Values estimated by a neural network for materials that may not exist

formula & space group & theory & remark & result \\
\hline
orthorhombic YMn3Ga3O14 & Pccm, orthorhombic & ML-r²SCAN+U+rVV10 & - & energy of formation -1.9 eV per atom \\
GaN/Cd0.1875Zn0.8125O on GaN(0001) & - & ML-HSE06 with spin–orbit coupling & this method failed a lab check & electron barrier from the first layer into the second -0.8 eV \\